Rough figures, taken from calculations and perturbed at random.

For reference, the approximate HSE E$_m$ along [0 0 1] for W$_{i}$ migration in Hf1 O2 (Pca2$_1$, polar orthorhombic, 6+ charge state) is about 2.4 eV.
Entry for Vac$_{Si}$ in β-Si$_3$N$_4$ (remark: v_Si can rearrange into a lower defect): approximate r²SCAN (−1/−2) level relative to the valence band maximum = 1.6 eV.
As for monolayer antimony telluride stacked on monolayer WSSe, the CBM of Sb$_2$Te$_3$ relative to WSSe with approximate r2SCAN+rVV10 with HSE06 band edges comes out at -0.98 eV.
In the approximate r2SCAN+rVV10 with HSE06 band edges description of a tetragonal lithium hydroxide (001)/cubic germanium(100) junction, the VBM of LiOH relative to Ge is about -2.72 eV.
For reference, the approximate r2SCAN+rVV10 with HSE06 band edges VBM of ZrSSe relative to Mo$_{0.75}$W$_{0.25}$Se$_2$ for monolayer W$_{0.25}$Mo$_{0.75}$Se$_2$ stacked on monolayer ZrSSe (remark: this method failed a lab check: barrier for holes) is -0.40 eV.
The approximate HSE E$_{bind}$ for neutral pair from neutral constituents (isolated defects minus complex) for the Mg$_{Zn}$–In$_{Zn}$ pair in wurtzite ZnO is about -0.20 eV.
Entry for a monoclinic yttrium oxyorthogermanate (20-1)/cubic silicon(110) junction: approximate r2SCAN+rVV10 with HSE06 band edges CBM of Y$_2$GeO$_5$ relative to Si = about 0.86 eV.
Modelling Pb in Au at 650 K with approximate r²SCAN, one finds that the minimum segregation energy is -0.7 eV.
Next is the H$_{i}$–Al$_{Si}$ pair in zircon (ZrSiO$_4$), where approximate HSE puts the E$_{bind}$ for neutral pair from neutral constituents (isolated defects minus complex) at about 5.97 eV.
Within approximate r²SCAN, the ΔG$_{seg}$ at grain boundaries for O solute in hcp Co at 450 K comes to about -0.15 eV.
Approximate HSE migration energy (E$_m$) for three-dimensional transport for B$_{i}$ migration in Ge (Fd-3m, diamond-cubic, 1+ charge state): about 0.65 eV.
The energy of segregation from the bulk obtained with approximate r2SCAN (VASP, relaxed) for substitutional B on Si site 3 (1 Ti and 4 Si neighbors) in layer 1 of the a-Ti$_{0.33}$Si$_{0.67}$/Si interface (sample 3) is about -0.43 eV.
Applied to a (10-12) grain boundary in Ru with C in hole 2 and O for its tight atom, approximate r²SCAN gives the segregation energy normalised per defect as about -1.25 eV.
For the H$_{i}$–Ga$_{Hf}$ pair in Hf1 O4 Zr1 (Pc, chemically ordered alloy) (remark: the host may rearrange around Ga_Hf(+1)), the E$_{bind}$ for Fermi level at the host's own trapped hole's level (isolated defects minus complex) expected from approximate HSE is -0.06 eV.
Evaluating the segregation energy E$_{seg}$ from the Al$_{0.25}$Ga$_{0.75}$As interior for substitutional Te on the As site at the Al$_{0.25}$Ga$_{0.75}$As/GaAs(001) interface (sheet concentration of 0.78×10¹⁴ atoms/cm²) with approximate r²SCAN gives about -0.01 eV.
If you need the band offset shift (In$_{0.5}$Al$_{0.5}$As − In$_{0.5}$Ga$_{0.5}$As) for boron incorporated on aluminum, gallium or indium sites at the interface between In$_{0.5}$Al$_{0.5}$As and the In$_{0.5}$Ga$_{0.5}$As(001) substrate (sheet concentration of 0.72×10¹⁴ atoms/cm²), approximate r²SCAN gives 0.00 eV.
With exchange and correlation described by approximate r²SCAN, the ΔE$_{seg}$ (bulk Si → interface) for the Ge/Si(001) heterojunction with Cu incorporated interstitially at the interface (sheet concentration of 0.84×10¹⁴ atoms/cm²) (remark: another sort of site lies lower) is about 0.07 eV.
Note on germanium incorporated on aluminum, gallium or indium sites at the interface between In$_{0.5}$Al$_{0.5}$P and the In$_{0.5}$Ga$_{0.5}$P(001) substrate (sheet concentration of 1.55×10¹⁴ atoms/cm²): energy of partitioning from In$_{0.5}$Ga$_{0.5}$P into In$_{0.5}$Al$_{0.5}$P with approximate HSE is about 0.12 eV.
